ML-DFT-HSE06 gives Ti₃B₂₇O₉N₂₅ (P1) an optical permittivity ε_opt of 4.1. ML-DFT-HSE06 gives LaNi₄Ga (F4̄3m) an estimated energy band gap of 0.0 eV. ML-DFT-HSE06 predicts that a (100)-oriented surface of Mn₂(SeO₃)(SeO₄)(TeO₃) (P2₁/c) (from the bulk band edges) has an ionization energy of 8.1 eV. ML-r2SCAN+rVV10 with HSE06 band edges gives Pa on Sn's site in CdSnAsP (I212121) (remark: further charges may be stable) a (0/-) charge transition level above the VBM of 0.9 eV. ML-DFT-r2SCAN gives Y₂Rh₂Ga (Immm) an estimated energy band gap of 0.0 eV. ML-DFT-r2SCAN predicts that SnTa(PO₄)₃ (R3c) has an estimated energy band gap of 4.3 eV. ML-DFT-r2SCAN predicts that Er3Si5 on AlN(10-10) has a γ_int of 1.3 J/m2. ML-DFT-r2SCAN gives NdGaHf₂O₇ (P2₁/c) (at 300 K) a kL (no isotope scattering) of 4 W/mK. ML-r2SCAN+rVV10 predicts that Pnnm PtGe2(010) on Pnma Bi2S3(100) (remark: this method failed a lab check) has an interface separation energy of 0.7 J/m2. ML-DFT-r2SCAN predicts that Rb₃LaBi₂Te₆ (C2/m) has a r2SCAN high-frequency relative permittivity of 8.0. ML-DFT-r2SCAN gives Sc₄NiCu₂Al (R3̄m) an estimated energy band gap of 0.0 eV. ML-DFT-r2SCAN gives Mg₄CdSnSe₇ (Cm) an optical permittivity ε_opt of 5.4.